Output of a DFT surrogate (not calculations).

Calculations on amorphous Ge36Sb13Se31Te20 with ML-r2SCAN+rVV10 (remark: a learned potential made the glass) yield a mass density of 5.20 g/cm³. Calculations on melt-quenched amorphous Co45Nb27Si21B7 with ML-r²SCAN (remark: a learned potential made the glass) yield a mass density of 7.74 g/cm³. Calculations on glassy 86.9La2O3–13.1HfO2 (mol%) with ML-r2SCAN+rVV10 (remark: a learned potential made the glass) yield a mass density of 6.43 g/cm³. With ML-r2SCAN+rVV10, we obtain for glassy Si0.53P0.33Te0.14O1.443N0.481 (remark: a learned potential made the glass) a mass density of 3.08 g/cm³. With ML-r2SCAN+rVV10, we obtain for glassy 69SiO2–17GeO2–14MgO (mol%) (remark: a learned potential made the glass) a mass density of 2.64 g/cm³. With ML-r2SCAN+rVV10, we obtain for amorphous Hf55La32Zr13 oxide (remark: a learned potential made the glass) a mass density of 7.81 g/cm³. With ML-r2SCAN+rVV10, we obtain for glassy Ge36Sb8S43Se13 (remark: a learned potential made the glass) a mass density of 3.81 g/cm³. With ML-r2SCAN+rVV10, we obtain for amorphous Zn33In29Sn23Al15 oxide (remark: a learned potential made the glass) a mass density of 5.98 g/cm³. Calculations on glassy In11Sb6Se83 with ML-r2SCAN+rVV10 (remark: a learned potential made the glass) yield a mass density of 4.76 g/cm³. Calculations on glassy 63.7HfO2–14La2O3–13.4Nb2O5–8.9BaO (mol%) with ML-r2SCAN+rVV10 (remark: a learned potential made the glass) yield a mass density of 7.24 g/cm³. Calculations on glassy 76.5TiO2–23.5Ta2O5 (mol%) with ML-r2SCAN+rVV10 (remark: a learned potential made the glass) yield a mass density of 5.64 g/cm³. With ML-r2SCAN+rVV10, we obtain for amorphous Ge49Sb15Sn15S21 (remark: a learned potential made the glass) a mass density of 5.17 g/cm³. Calculations on glassy Si0.77W0.23O0.589N1.094 with ML-r2SCAN+rVV10 (remark: a learned potential made the glass) yield a mass density of 4.53 g/cm³. Calculations on glassy Ge4Te84Se12 with ML-r2SCAN+rVV10 (remark: a learned potential made the glass) yield a mass density of 5.56 g/cm³. Calculations on amorphous Zr60Mo21Al6Fe13 with ML-r²SCAN (remark: a learned potential made the glass) yield a mass density of 7.10 g/cm³. With ML-r2SCAN+rVV10, we obtain for amorphous Si26Ge9Te65 (remark: a learned potential made the glass) a mass density of 4.55 g/cm³. Calculations on glassy Ag29Se71 with ML-r2SCAN+rVV10 (remark: a learned potential made the glass) yield a mass density of 5.92 g/cm³. With ML-r2SCAN+rVV10, we obtain for amorphous Mo92Bi8 oxide (remark: a learned potential made the glass) a mass density of 4.90 g/cm³. With ML-r2SCAN+rVV10, we obtain for amorphous Ge32Sn4Te64 (remark: a learned potential made the glass) a mass density of 5.52 g/cm³. With ML-r2SCAN+rVV10, we obtain for glassy 71.8SiO2–14.1Al2O3–14.1Nb2O5 (mol%) (remark: a learned potential made the glass) a mass density of 2.80 g/cm³. With ML-r2SCAN+rVV10, we obtain for glassy As16Se74Te10 (remark: a learned potential made the glass) a mass density of 4.48 g/cm³. Calculations on amorphous Sb18Se49Te33 with ML-r2SCAN+rVV10 (remark: a learned potential made the glass) yield a mass density of 5.28 g/cm³. With ML-r2SCAN+rVV10, we obtain for glassy 78.2HfO2–10.3Ta2O5–4.6Al2O3–6.9SiO2 (mol%) (remark: a learned potential made the glass) a mass density of 8.38 g/cm³. Calculations on glassy 60.6SiO2–20.2MgO–12.8TiO2–6.4B2O3 (mol%) with ML-r2SCAN+rVV10 (remark: a learned potential made the glass) yield a mass density of 2.54 g/cm³. Calculations on melt-quenched amorphous Co85Zr9W6 with ML-r²SCAN (remark: a learned potential made the glass) yield a mass density of 9.49 g/cm³. Calculations on glassy 32CaO–30ZrO2–21SiO2–17GeO2 (mol%) with ML-r2SCAN+rVV10 (remark: a learned potential made the glass) yield a mass density of 3.88 g/cm³. Calculations on glassy Si0.92B0.05Sr0.03O1.343N0.401 with ML-r2SCAN+rVV10 (remark: a learned potential made the glass) yield a mass density of 2.47 g/cm³. Calculations on amorphous Si49Mg26Al25 oxide with ML-r2SCAN+rVV10 (remark: a learned potential made the glass) yield a mass density of 2.68 g/cm³. Calculations on amorphous Sn41Zn39In20 oxide with ML-r2SCAN+rVV10 (remark: a learned potential made the glass) yield a mass density of 6.40 g/cm³. Calculations on glassy 79.4In2O3–7.5Al2O3–13.1ZnO (mol%) with ML-r2SCAN+rVV10 (remark: a learned potential made the glass) yield a mass density of 6.58 g/cm³. Calculations on glassy Si0.59W0.22Al0.19O1.342N0.522 with ML-r2SCAN+rVV10 (remark: a learned potential made the glass) yield a mass density of 4.02 g/cm³. With ML-r2SCAN+rVV10, we obtain for amorphous Ta72Al28 oxide (remark: a learned potential made the glass) a mass density of 6.64 g/cm³.